Zn(0001) on MoN-ended MoN(11−20) (δ-MoN structure); ML-r²SCAN+rVV10 (remark: this method failed a lab check); work of separation 2.1 J/m²
Hg$_{2}$CdTe$_{2}$Se in Cmc2$_{1}$, No. 36; ML-r²SCAN; shear modulus 14 GPa
(301)-oriented Ce$_{5}$CO$_{4}$ surface in I4/m, No. 87; ML-r²SCAN; work function 2.2 eV
LaMg$_{9}$In$_{3}$Ni$_{6}$ in Pc, No. 7; ML-r²SCAN; formation energy -0.2 eV/atom
InGaAs (In content 81.25%)/In$_{0.125}$Ga$_{0.875}$As$_{0.1875}$Sb$_{0.8125}$ heterostructure on a (001) MgS$_{0.3125}$Te$_{0.6875}$ substrate; ML-HSE06+SOC (remark: this method failed a lab check); hole barrier from the first layer into the second -0.4 eV
TaO(SbO4) in Pnma; ML-HSE06; static dielectric constant 16
Cs$_{2}$Li$_{4}$O$_{3}$ in I4/mmm, No. 139; ML-r²SCAN; estimated band gap 3.0 eV
Bi2Sn2Se5 in P-3m1, neutral Se vacancy, Se-rich; ML-r²SCAN+rVV10; formation energy 1.8 eV
Mg$_{5}$In$_{9}$Ga$_{12}$CuPt$_{5}$ in Pm, No. 6; ML-r²SCAN; phonon-limited resistivity at 300 K 26 μΩ cm
(331)-oriented Pb$_{2}$Pd$_{2}$O$_{7}$ surface in Fd$\bar{3}$m, No. 227; ML-r²SCAN; work function 5.6 eV
a-Al$_{0.64}$C$_{0.26}$O$_{0.1}$ (density 2.331 g/cm³); ML-r²SCAN+rVV10 (remark: a learned potential made the glass); Young's modulus 157 GPa
amorphous Hf68Y17Sr15 oxynitride with 19% N; ML-r²SCAN+rVV10 (remark: a learned potential made the glass); Young's modulus 122 GPa